# Surrogate-model predictions

Formula & Symmetry & Theory & Result \\
\hline
LaZrAsO6 & No. 163 & ML-r2SCAN & in-plane (ab) electron effective mass 0.82 m_e \\
Ru2O2F3 & No. 15 & ML-r2SCAN & root-mean-square Fermi velocity 1.83 ×10⁵ m/s \\